- Cu(In) alloy at 500 K: ML-r²SCAN intergranular segregation free energy -0.6 eV
- N2 Nb1 V2 [P-62m]: ML-r²SCAN, quasi-harmonic to first order average linear CTE at 300 K (r2SCAN) 6 10⁻⁶/K
- Al2 Sn2 Zn1 [P-3m1]: ML-r²SCAN bulk modulus B0 56 GPa
- Ge1 In1 Pt1 Si1 Sm1 [P-3m1]: ML-r²SCAN bulk modulus B0 98 GPa
- Pm-3m ZrRu(110) on P2/c ZnWO4(010): ML-r²SCAN+rVV10 with HSE06 band edges (remark: this method failed a lab check) electron injection barrier 0.3 eV
- sodium bromide (100) with an AuZn (100) overlayer: ML-r²SCAN+rVV10 with HSE06 band edges (remark: this method failed a lab check) electron injection barrier 1.9 eV
- Ga2 Pt1 Rh3 [Pmc2_1]: ML-r²SCAN free-carrier plasma frequency 2.9 eV
- Im-3m Nb(111) on Pnma SrZrO3(001): ML-r²SCAN+rVV10 (remark: this method failed a lab check) separation work 2.0 J m⁻²
- amorphous SiO2/HfO2 with an oxide layer of 50% Gd and 50% Pa, at 3.6×10¹⁴ cations/cm²: ML-r²SCAN (remark: a learned potential made the glass; this method failed a lab check; the HfO2 is largely crystalline) ΔVth -0.22 V
- NaNb0.75Sb0.25O3/BaSn0.25Ti0.75O3 on Ca0.5Pb0.5HfO3(001): an ML model of a dielectric-dependent hybrid+SOC (remark: this method failed a lab check) conduction band step from NaNb0.75Sb0.25O3 to BaSn0.25Ti0.75O3 0.2 eV
- C8 Hf3 Ta1 [Pcc2]: ML-r²SCAN free-carrier plasma frequency 3.9 eV
- Cu1 Hf1 K1 S1 Se2 [Cmcm]: ML-HSE06 predicted band-gap energy 1.3 eV